Rough figures, taken from calculations and perturbed at random.

Applied to MgZr on amorphous SiO2 (remark: a learned potential made the glass), approximate r2SCAN gives the ideal work of separation with unrelaxed surfaces as 1.41 J/m².
The approximate r2SCAN prediction for the ideal work of separation with unrelaxed surfaces of the interface between Co3Mo and HfO2 (remark: a learned potential made the glass) is about 2.6 J/m².
Turning to monolayer α-In2Se3 (tetrahedral In down) on Ti(10-10) (remark: the sheet didn't stay whole), the approximate r²SCAN+rVV10 work of separation without relaxation amounts to 5.89 J/m².
The ideal work of separation with unrelaxed surfaces obtained with approximate r2SCAN for the interface between Zr3Ir and Al2O3 (remark: a learned potential made the glass) is 3.2 J/m².
